| Compound | Theory | Remark | Barrier height ΦBn [eV] |
|---|---|---|---|
| I4/mcm Fe2B(101) on F-43m ScPdSb(100) | ML-r²SCAN+rVV10 with HSE06 band edges | this method failed a lab check | 0.5 |
| trigonal SrMg2N2 (0001) contacted by cubic dirhodium phosphide (111) | ML-r²SCAN+rVV10 with HSE06 band edges | this method failed a lab check | 1.9 |
| orthorhombic yttrium orthoaluminate (001) contacted by cubic SrTl (110) | ML-r²SCAN+rVV10 with HSE06 band edges | this method failed a lab check | 3.0 |
| orthorhombic calcium orthostannate (010) contacted by tetragonal tungsten disilicide (001) | ML-r²SCAN+rVV10 with HSE06 band edges | this method failed a lab check | 0.8 |
| tetragonal strontium molybdate (001) contacted by hexagonal rhodium monotelluride (10-10) | ML-r²SCAN+rVV10 with HSE06 band edges | this method failed a lab check | 1.9 |
| Im-3m Fe(100) on Fm-3m K2Te(111), fit 2 | ML-r²SCAN+rVV10 with HSE06 band edges | this method failed a lab check | 0.2 |
| Pm-3m NiAl(110) on P-4m2 Ga2AsP(100) [zincblende (110)] | ML-r²SCAN+rVV10 with HSE06 band edges | this method failed a lab check | 0.8 |
| tetragonal Ba2HfS4 (001) contacted by cubic tantalum nitride (100) | ML-r²SCAN+rVV10 with HSE06 band edges | this method failed a lab check | -0.6 |